Read every value below as a machine-learned estimate of what the stated method would give, not as a calculation or measurement. Some random noise has been added.

The estimated r2SCAN data give the bulk-to-interface segregation energy for a single In atom replacing Si at the junction of Sn (white tin) and SiGe(110) (remark: an idealized interface) as about -0.7 eV.
For a system consisting of Mg on the Si sublattice at the plane of contact between ZrW2 (relaxed from COD 1540828) and Si(001) (remark: an idealized interface), the estimated r2SCAN minimum segregation energy (interface minus semiconductor interior, at the most favourable site) is about -2.8 eV.
The interfacial segregation energy obtained with estimated r2SCAN for substitutional N at the junction of Eu (bcc) and SiGe(001) (remark: an idealized interface) is -5.0 eV.
For wurtzite-type ZnO(10-10) covered first with a sheet density of 8.0e14 Cl atoms per cm² and then with Ir(001) (remark: this method failed a lab check: a work of adhesion's change between two substrates), we find the estimated r2SCAN+rVV10 relaxed adhesion energy (work per area to split the interface, minimized over which surface keeps the impurity) to be 0.6 J/m².
Checked the estimated r2SCAN relaxed separation energy per unit area for the NiAl(110)/olivine-type BeAl2O4(100) interface after the addition of 12.4 O atoms per square nanometre (remark: not checked against measurements) and got about 1.6 J/m2.
Estimated HSE06 puts the pair binding strength (energy by which the neutral pair lies below its separate neutral constituents) for Ge (Fd-3m) with one Ba atom in place of a host Ge atom sitting right next to Pt at a site normally held by Ge at 1.4 eV.
Estimated HSE06 puts the binding energy (neutral pair relative to its separate neutral parts, positive if bound) for monolayer MoTe2 with an extra Ru atom on the monolayer sitting right next to In on the Te sublattice at about 1.5 eV.
Entry for interstitial Pt bound to the Al4V cluster in Ge: estimated HSE06 attachment energy (one extra neutral interstitial joining a neutral cluster, positive if bound) = 4.00 eV.
What does estimated HSE06 give for the neutral complex binding energy of the nearest-neighbour pair of one Sb atom in place of a host Si atom and a substitutional Be atom in silicon? 1.81 eV.
In estimated r2SCAN+rVV10, the relaxed work of adhesion associated with Os(0001) on Nb2O5(111) (B-type pentoxide structure) with 4.0 atoms/nm² of O trapped beneath the film (remark: this method failed a lab check: a work of adhesion's change between two substrates) is 1.5 J/m2.
